ML estimates:

ML-r2SCAN+rVV10 run on pyrite-type PdAs2(100) on top of vacancy-ordered double perovskite Cs2ZrCl6(111) (remark: this method failed a lab check) finished: work of separation = 0.24 J/m²